Estimates, from a fitted model

Columns: ML-estimated hardness [GPa]; ML-estimated Debye characteristic temperature [K]; ML-estimated melting point [kelvins]; ML-estimated total thermal conductivity [W/(m K)]
Pt0.9Rh0.1: 0.92, 243, 1900, 52
BaFeSi: 4.05, 210, 1200, 3.2
Mn2.14Ru0.01Co5B2: 8.7, 483, 1500, 10
K3DyGe2O7: 4.07, 354, 1500, 1.9
Fe2S [Pn-3m]: 4.75, 369, 1300, 3.5
Ba0.75Sr0.25HfO3: 10.3, 474, 2800, 3.8
Zn2CdSi3O9: 7.7, 508, 1500, 3.0
Pt3N4: 10.6, 325, 1300, 38
Ho3SbO7: 10.7, 458, 2400, 1.7
Ga1.99Ag0.01S2.99: 4.68, 310, 1400, 2.8